A fitted model's guesses for real and hypothetical materials.

We ran ML-r²SCAN+rVV10 with HSE06 band edges on the NbAs(001)/AlF3(01-12) contact (remark: this method failed a lab check) and found that its electron barrier is 3.25 eV. When Fm-3m PtIn2(111) on Fm-3m SrCl2(111) is calculated with ML-r²SCAN+rVV10 with HSE06 band edges (remark: this method failed a lab check), the electron barrier is 2.57 eV. When the Mo2GaC(0001)/cubic ZnS(110) contact is calculated with ML-r²SCAN+rVV10 with HSE06 band edges (remark: this method failed a lab check), the electron barrier is 0.88 eV. When the MoSi2(001)/La2O2Se(01-11) contact is calculated with ML-r²SCAN+rVV10 with HSE06 band edges (remark: this method failed a lab check), the electron barrier is 1.14 eV. When C2/m CuAl(001) on Pnnm RuAs2(010) is calculated with ML-r²SCAN+rVV10 with HSE06 band edges (remark: this method failed a lab check), the electron barrier is 0.04 eV. When R-3m Bi4Se3(0001) on P-3m1 SrZn2As2(10-11) is calculated with ML-r²SCAN+rVV10 with HSE06 band edges (remark: this method failed a lab check), the electron barrier is 1.18 eV. When P6422 TaSi2(0001) on R-3m RbNdSe2(0001) is calculated with ML-r²SCAN+rVV10 with HSE06 band edges (remark: this method failed a lab check; 4f levels left out), the electron barrier is 2.51 eV. When the Pd13Te3(110)/GaGeTe(0001) contact is calculated with ML-r²SCAN+rVV10 with HSE06 band edges (remark: this method failed a lab check), the electron barrier is 0.48 eV. When the Cs(110)/InGaO3(0001) contact, coincidence cell 4 is calculated with ML-r²SCAN+rVV10 with HSE06 band edges (remark: this method failed a lab check), the electron barrier is -0.49 eV. When the Zr3AlN(001)/AlF3(01-12) contact is calculated with ML-r²SCAN+rVV10 with HSE06 band edges (remark: this method failed a lab check), the electron barrier is 2.56 eV. When P4132 Ta3Al2C(110) on P4mm PbTiO3(100) is calculated with ML-r²SCAN+rVV10 with HSE06 band edges (remark: this method failed a lab check), the electron barrier is 0.27 eV. When the Pd(100)/HgCdTe2(001) [zincblende (100)] contact is calculated with ML-r²SCAN+rVV10 with HSE06 band edges (remark: this method failed a lab check), the electron barrier is -0.16 eV. We ran ML-r²SCAN+rVV10 with HSE06 band edges on I41/amd YSi2(101) on I41/a BaMoO4(001) (remark: this method failed a lab check) and found that its electron barrier is 0.67 eV. When the Pd7Se2(001)/rhombohedral BaTiO3(11-20) contact is calculated with ML-r²SCAN+rVV10 with HSE06 band edges (remark: this method failed a lab check), the electron barrier is 0.61 eV. When the NbAs(001)/Ca3WO6(001) contact is calculated with ML-r²SCAN+rVV10 with HSE06 band edges (remark: this method failed a lab check), the electron barrier is 0.52 eV. When Fm-3m VN(100) on Fm-3m CaO(100) is calculated with ML-r²SCAN+rVV10 with HSE06 band edges (remark: this method failed a lab check), the electron barrier is 2.34 eV.